Estimated by a model fitted to DFT

Task: estimate the ML-predicted r2SCAN+rVV10 result for I4/mmm Sr3Ti2O7(001) on P-4m2 AlInP2(100) [zincblende (110)].
Answer: work of separation 1.07 J/m²

Q: What does ML-predicted r2SCAN+rVV10 give for Al (100) deposited on Ag₂ZnSnS₄ (110) (remark: this method failed a lab check: work of separation)?
A: The work of separation is 1.25 J/m².

Q: What does ML-predicted r2SCAN+rVV10 give for CoAl (110) deposited on Ac (111)?
A: The work of separation is 2.66 J/m².

Q: What does ML-predicted r2SCAN+rVV10 give for TiGa₃ (101) deposited on Pt₂Ge₃ (100)?
A: The work of separation is 2.87 J/m².

Task: estimate the ML-predicted r2SCAN+rVV10 result for SrGd₂O₄ (100) deposited on La₂O₂S (0001).
Answer: work of separation 0.71 J/m²

Q: What does ML-predicted r2SCAN+rVV10 give for the Y (0001)/CeO₂ (110) (fluorite structure) interface (remark: this method failed a lab check: a work of adhesion's change between two substrates)?
A: The work of separation is 3.43 J/m².

Q: What does ML-predicted r2SCAN+rVV10 give for Ti (101̄0) deposited on InGaN₂ (100) [wurtzite (11-20)] (remark: this method failed a lab check: work of separation)?
A: The work of separation is 4.16 J/m².

Q: What does ML-predicted r2SCAN+rVV10 give for Fm-3m Ag(110) on Pnma TaVO5(100) (remark: this method failed a lab check: work of separation)?
A: The work of separation is 0.46 J/m².

Task: estimate the ML-predicted r2SCAN+rVV10 result for Zr (101̄1) deposited on WS₂ (0001) (remark: this method failed a lab check: work of separation).
Answer: work of separation 1.97 J/m²

Task: estimate the ML-predicted r2SCAN+rVV10 result for FeSe₂ (010) deposited on AlInN₂ (010) [wurtzite (10-10)].
Answer: work of separation 0.84 J/m²

Task: estimate the ML-predicted r2SCAN+rVV10 result for Ti(0001) on NaCl(001) (rock salt structure) (remark: this method failed a lab check: a work of adhesion's change between two substrates).
Answer: work of separation 0.55 J/m²

Task: estimate the ML-predicted r2SCAN+rVV10 result for the Ir (111)/B-terminated MoB₂ (0001) (rhombohedral MoB₂ structure) interface (remark: this method has passed no lab check, and failed one on pairs that react).
Answer: work of separation 4.09 J/m²

Q: What does ML-predicted r2SCAN+rVV10 give for Im-3m Ra(110) on Cmcm NiB(010)?
A: The work of separation is 1.67 J/m².

Q: What does ML-predicted r2SCAN+rVV10 give for C2/m TiO(20-1) on Fm-3m Cu(111)?
A: The work of separation is 2.4 J/m².

Task: estimate the ML-predicted r2SCAN+rVV10 result for Fddd TiGe2(111) on P63/mmc Co(0001).
Answer: work of separation 2.92 J/m²

Q: What does ML-predicted r2SCAN+rVV10 give for V₂B₃ (010) deposited on LiRhO₂ (0001) (remark: this method failed a lab check: work of separation)?
A: The work of separation is 1.5 J/m².